{"formula": "Ag2BaSnSe4(010) [I222] deposited on BaZrN2(001) [P4/nmm]", "xc": "ML-r2SCAN+rVV10", "remark": "this method failed a lab check", "work of separation (WoS) [J m⁻²]": 0.44}
{"formula": "Na2ZnCl2F2", "sg": "I4/mmm", "xc": "ML-r2SCAN+rVV10", "electron effective mass [m_0]": 0.48}
{"formula": "Sr3MoO6", "sg": "R-3", "case": "Sr interstitial", "xc": "ML-HSE06", "remark": "further charges may be stable", "transition level ε(1+/0) measured from the VBM [eV]": 3.50}
{"formula": "Ca2MnTi3N6", "sg": "P4/mmm", "xc": "ML-r2SCAN", "bulk modulus [GPa]": 176}
{"formula": "a-As41Ge16Se34Te9", "xc": "ML-r2SCAN+D3", "remark": "a learned potential made the glass", "ΔEf [eV per atom]": 0.00}
{"formula": "Ti2GeO6", "sg": "Ibam", "xc": "ML-r2SCAN and r2SCAN+rVV10", "static dielectric constant κ": 6.8}
{"formula": "In0.375Al0.625As/AlAs0.4375Sb0.5625 on GaAs(001)", "xc": "ML-HSE06 + SOC", "remark": "this method failed a lab check", "ΔEc (AlAs0.4375Sb0.5625 relative to In0.375Al0.625As) [eV]": -0.20}
{"formula": "(100) Sm2ScTl2Ga2Pt5 surface", "sg": "P1", "xc": "ML-r2SCAN", "work function φ [eV]": 3.80}
{"formula": "amorphous Hf62Ni38 oxide", "xc": "ML-r2SCAN+rVV10", "remark": "a learned potential made the glass", "Young's modulus [GPa]": 139}
{"formula": "Bi3ScO6", "sg": "R-3", "case": "Sn on Bi's site", "xc": "an ML model of the study of a defect (r2SCAN, against HSE06's band edges)", "remark": "further charges may be stable", "defect formation energy for a midgap Fermi level, minimized over the allowed atomic chemical potentials [eV]": 0.96}
{"formula": "BaGeN2", "sg": "Cmce", "case": "Ba vacancy (Va_Ba) diffusion, ion charge: 2, path: the easiest", "xc": "ML-HSE06 on a learned potential's paths", "E_mig [eV]": 1.07}
{"formula": "Ca2Au2I7Br2", "sg": "P2", "xc": "ML-r2SCAN+rVV10", "remark": "without LO-TO splitting", "maximum zone-center phonon frequency (no LO-TO splitting) [cm^-1]": 228}